Machine-learning estimates, not calculations

Pm-3m PaIr3(110) on Pmc21 ScAlN2(110) [wurtzite (10-10)]
functional: ML-predicted r²SCAN+rVV10
remark: this method failed a lab check: work of separation
work of separation (WoS): 3.06 J m-2

rhombohedral NaScO$_2$(10$\bar{1}$4)/cubic Si(110) junction
functional: ML-predicted r²SCAN+rVV10
work of separation (WoS): 0.91 J m-2

I4122 CdAs2(100) on P63mc CdS(10-10)
functional: ML-predicted r²SCAN+rVV10
work of separation (WoS): 0.62 J m-2

Pm-3m Fe4N(110) on I-42d ZnSnSb2(110)
functional: ML-predicted r²SCAN+rVV10
remark: this method failed a lab check: work of separation
work of separation (WoS): 2.68 J m-2

β-Mo$_2$N(001)/trigonal HfS$_2$(0001) junction
functional: ML-predicted r²SCAN+rVV10
remark: this method failed a lab check: work of separation
work of separation (WoS): 1.44 J m-2

Fm-3m TiC(100) on Pm-3m VIr3(100)
functional: ML-predicted r²SCAN+rVV10
work of separation (WoS): 4.48 J m-2

cubic Mo$_3$Ga(111)/hexagonal MoTe$_2$(0001) junction
functional: ML-predicted r²SCAN+rVV10
remark: this method failed a lab check: work of separation
work of separation (WoS): 1.51 J m-2

tetragonal TeO$_2$(100)/scheelite-type HfGeO$_4$(001) junction
functional: ML-predicted r²SCAN+rVV10
work of separation (WoS): 0.42 J m-2

hcp Tl(10$\bar{1}$0)/scheelite-type SrZnF$_4$(001) junction
functional: ML-predicted r²SCAN+rVV10
remark: this method failed a lab check: work of separation
work of separation (WoS): 0.33 J m-2

Pm-3m SrTl(110) on I-43d Y2C3(100)
functional: ML-predicted r²SCAN+rVV10
work of separation (WoS): 1.34 J m-2

L10 NbIr(101)/monoclinic In$_6$S$_7$(001) junction
functional: ML-predicted r²SCAN+rVV10
remark: this method failed a lab check: work of separation
work of separation (WoS): 2.39 J m-2

cubic TbHg(110)/rhombohedral NaNO$_3$(10$\bar{1}$1) junction
functional: ML-predicted r²SCAN+rVV10
remark: this method failed a lab check: work of separation
work of separation (WoS): 1.37 J m-2

CsCl-type NdZn(111)/c-BN(111)A junction
functional: ML-predicted r²SCAN+rVV10
remark: this method failed a lab check: work of separation
work of separation (WoS): 2.98 J m-2

bcc Nb(111)/CsCl-type PrHg(111) junction
functional: ML-predicted r²SCAN+rVV10
work of separation (WoS): 2.62 J m-2

marcasite-type NiSb$_2$(010)/cubic Fe(100) junction
functional: ML-predicted r²SCAN+rVV10
work of separation (WoS): 2.59 J m-2

P-3m1 Ba5Ta4O15(0001) on P63/mmc LiNbO2(0001)
functional: ML-predicted r²SCAN+rVV10
work of separation (WoS): 1.82 J m-2